ML-r2SCAN+rVV10 predicts that a film of Ho₂O₂Se(0001) (P3̄m1) on KCl(100) (Fm3̄m), coincidence cell 2 (remark: this method failed a lab check) has a work per unit area to separate the interface into two free surfaces of 0.3 J m-2.
ML-r2SCAN+rVV10 gives tetragonal In₈Co (I4/mmm) an estimated VBM–CBM gap of 0.0 eV.
ML-HSE06 gives a-Si₅As₂₅Te₃₇Se₃₃ (remark: a learned potential made the glass) an estimated energy gap excluding band tails of 1.7 eV.
ML-r²SCAN gives the orthorhombic Li₂Si₄NiOsPd₃ (100) surface (Pmmm) a surface energy of 1.2 J m-2.
ML-HSEsol gives ZnAlTeS (Cc) (remark: without LO-TO splitting) a highest phonon wavenumber at q = 0 (without LO–TO splitting) of 436 cm^-1.
ML-r2SCAN+D4 predicts that the triclinic VS₂Cl₂ (001) surface (P1̄) has an E_vac − E_VBM of 6.1 eV.
ML-HSE06 predicts that hexagonal BiP₃O₉·3H₂O (P6̄) has a high-frequency relative permittivity of 2.7.
ML-r2SCAN+rVV10 gives BePtSe3 (C2/m) a hole effective mass of 0.8 mₑ.
ML-r²SCAN predicts that tetragonal LaMnZn₄Si₂ (P4/mmm) has a bulk modulus K of 89 GPa.
ML-r²SCAN gives the neutral point defect Vac_Ni in tetragonal NiHgSe₂ (I4̄2d) (Ni-rich conditions) a defect formation enthalpy ΔHf of 1.2 eV.
ML-HSE06 gives the point defect S_N in orthorhombic Zn₂VN₃ (Cmce) (remark: further charges may be stable) a donor level (0/+) above Ev of 1.8 eV.
ML-r²SCAN predicts that CoSb on 3C-SiC(001) has an interfacial energy γ of 1.9 J m-2.